ML estimates for real and hypothetical materials.

At the ML-r²SCAN level, a neutral missing N atom (VN) in Mg₃Sc₂N₄ (P6₃/mmc, No. 194) (N-rich chemical potentials) shows a formation enthalpy of 3.31 eV.
At the ML-r2SCAN+rVV10 level, a neutral missing O atom (VO) in RbAcGeO₄ (Pnma, No. 62) (O-rich chemical potentials) shows a formation enthalpy of 4.06 eV.
According to ML-r²SCAN, a neutral missing N atom (VN) in Ti₂ZnN (C2/m, No. 12) (N-rich chemical potentials) has a formation enthalpy of 4.66 eV.
According to ML-r²SCAN, a neutral missing Se atom (VSe) in NiRhSe₄ (P2₁/c, No. 14) (Se-rich chemical potentials) has a formation enthalpy of 1.60 eV.
According to ML-r2SCAN+rVV10, a neutral Te vacancy in Ag2HgGeTeSe3 (Cm) (Te-rich) has a formation enthalpy of 1.34 eV.
At the ML-r²SCAN level, a neutral missing Hf atom (VHf) in Hf₃ZrN₄ (R3̄m, No. 166) (Hf-rich chemical potentials) shows a formation enthalpy of 1.87 eV.
At the ML-r2SCAN+rVV10 level, a neutral Bi vacancy in Y6BiTe2S3 (C2/m) (Bi-rich) shows a formation enthalpy of 3.02 eV.
According to ML-r²SCAN, a neutral missing Ag atom (VAg) in AgHg₂GaS₄ (P2, No. 3) (Ag-rich chemical potentials) has a formation enthalpy of 1.11 eV.
According to ML-r2SCAN+rVV10, a neutral Se vacancy in Na2Y4Se7 (P21/m) (Se-rich) has a formation enthalpy of 4.39 eV.
According to ML-r²SCAN, a neutral missing Te atom (VTe) in Ti₃Nb₁₅Te₁₂S₄ (P2/m, No. 10) (Te-rich chemical potentials) has a formation enthalpy of 2.93 eV.
According to ML-r²SCAN, a neutral Sc vacancy in ZnScAlO4 (Cmcm) (Sc-rich) has a formation enthalpy of 13.58 eV.
At the ML-r2SCAN+U level, a neutral missing O atom (VO) in TiMn₂Zn₂TeO₈ (R3̄, No. 148) (O-rich chemical potentials) shows a formation enthalpy of 3.39 eV.
At the ML-r²SCAN level, a neutral Sr vacancy in Tl2SrO4 (Pnma) (Sr-rich) shows a formation enthalpy of 8.86 eV.
According to ML-r²SCAN, a neutral missing O atom (VO) in GeSi₃O₈ (P1̄, No. 2) (O-rich chemical potentials) has a formation enthalpy of 3.76 eV.
At the ML-r²SCAN level, a neutral missing Se atom (VSe) in La₄Ge₂O₇Se₃ (I4₁/amd, No. 141) (Se-rich chemical potentials) shows a formation enthalpy of 2.45 eV.
At the ML-r2SCAN+rVV10 level, a neutral missing In atom (VIn) in In₄AlP₅ (R3m, No. 160) (In-rich chemical potentials) shows a formation enthalpy of 4.33 eV.